Learned estimates of DFT results for materials that may not exist:

We ran ML-r2SCAN on amorphous Co70Ga26Si4 oxide (remark: a learned potential made the glass) and found that its static dielectric constant is 12.

We ran ML-r2SCAN on amorphous hafnium aluminum oxynitride (Al/(Hf+Al) = 0.42, N/(N+O) = 0.63) (remark: a learned potential made the glass) and found that its static dielectric constant is 19.

We ran ML-r2SCAN on amorphous hafnium zirconium magnesium strontium oxynitride (Zr/(Hf+Zr+Mg+Sr) = 0.19, Mg/(Hf+Zr+Mg+Sr) = 0.13, Sr/(Hf+Zr+Mg+Sr) = 0.04, N/(N+O) = 0.06) (remark: a learned potential made the glass) and found that its static dielectric constant is 20.

We ran ML-r2SCAN on amorphous Zn0.68W0.17Ge0.15O1.49 (remark: a learned potential made the glass) and found that its static dielectric constant is 12.

We ran ML-r2SCAN on amorphous Ga60Te20Se20 (remark: a learned potential made the glass) and found that its static dielectric constant is 17.

When amorphous Sn42In34Ga20Bi4 oxide is calculated with ML-r2SCAN (remark: a learned potential made the glass), the static dielectric constant is 15.

When amorphous Zn0.66W0.21Ga0.13O1.48 is calculated with ML-r2SCAN (remark: a learned potential made the glass), the static dielectric constant is 13.

When amorphous Zr61Ta29Ge10 oxide is calculated with ML-r2SCAN (remark: a learned potential made the glass), the static dielectric constant is 20.

We ran ML-r2SCAN on amorphous Ge60S17P23 (remark: a learned potential made the glass) and found that its static dielectric constant is 21.

We ran ML-r2SCAN on amorphous Si63Al37 oxynitride with 21% N (remark: a learned potential made the glass) and found that its static dielectric constant is 6.3.

When amorphous Si75Al17B8 oxide is calculated with ML-r2SCAN (remark: a learned potential made the glass), the static dielectric constant is 4.1.

We ran ML-r2SCAN on amorphous Ta0.54Ge0.22Ti0.17Nb0.07O2.31 (remark: a learned potential made the glass) and found that its static dielectric constant is 16.

We ran ML-r2SCAN on amorphous Ge0.26Si0.15Sb0.08Te0.51 (remark: a learned potential made the glass) and found that its static dielectric constant is 22.

We ran ML-r2SCAN on amorphous Si90Cu10 oxide (remark: a learned potential made the glass) and found that its static dielectric constant is 4.1.

When amorphous Zr63Al28Si9 oxide is calculated with ML-r2SCAN (remark: a learned potential made the glass), the static dielectric constant is 17.

We ran ML-r2SCAN on amorphous Ge0.25Si0.18Te0.38S0.19 (remark: a learned potential made the glass) and found that its static dielectric constant is 14.

When amorphous K0.49Sn0.44Ga0.07O1.23 is calculated with ML-r2SCAN (remark: a learned potential made the glass), the static dielectric constant is 11.

When amorphous Ge0.06Sb0.3Te0.64 is calculated with ML-r2SCAN (remark: a learned potential made the glass), the static dielectric constant is 42.

When amorphous Zn0.7Ga0.25Ge0.05O1.18 is calculated with ML-r2SCAN (remark: a learned potential made the glass), the static dielectric constant is 12.

When amorphous silicon aluminum oxynitride (Al/(Si+Al) = 0.07, N/(N+O) = 0.25) is calculated with ML-r2SCAN (remark: a learned potential made the glass), the static dielectric constant is 5.1.

We ran ML-r2SCAN on amorphous Te0.81Al0.19O1.91 (remark: a learned potential made the glass) and found that its static dielectric constant is 18.

We ran ML-r2SCAN on amorphous silicon sodium yttrium zirconium oxynitride (Na/(Si+Na+Y+Zr) = 0.17, Zr/(Si+Na+Y+Zr) = 0.16, Y/(Si+Na+Y+Zr) = 0.15, N/(N+O) = 0.18) (remark: a learned potential made the glass) and found that its static dielectric constant is 10.

We ran ML-r2SCAN on amorphous Ge0.38As0.39Te0.19S0.04 (remark: a learned potential made the glass) and found that its static dielectric constant is 23.

We ran ML-r2SCAN on amorphous La0.77Sc0.16Y0.07O1.5 (remark: a learned potential made the glass) and found that its static dielectric constant is 25.

We ran ML-r2SCAN on amorphous Si0.58Hf0.42O2 (remark: a learned potential made the glass) and found that its static dielectric constant is 8.

When amorphous Ge0.18P0.09Se0.73 is calculated with ML-r2SCAN (remark: a learned potential made the glass), the static dielectric constant is 8.

We ran ML-r2SCAN on amorphous Zn0.1Ge0.45Se0.45 (remark: a learned potential made the glass) and found that its static dielectric constant is 20.

We ran ML-r2SCAN on amorphous Si0.6Sn0.26P0.14O2.07 (remark: a learned potential made the glass) and found that its static dielectric constant is 5.7.

When amorphous Al0.62W0.24Ge0.14O1.93 is calculated with ML-r2SCAN (remark: a learned potential made the glass), the static dielectric constant is 8.

When amorphous Hf0.37Si0.26Zr0.21Al0.16O1.92 is calculated with ML-r2SCAN (remark: a learned potential made the glass), the static dielectric constant is 13.

We ran ML-r2SCAN on amorphous Hf0.87Zr0.07Al0.06O1.97 (remark: a learned potential made the glass) and found that its static dielectric constant is 19.

We ran ML-r2SCAN on amorphous Ta73Ti16Ge11 oxide (remark: a learned potential made the glass) and found that its static dielectric constant is 18.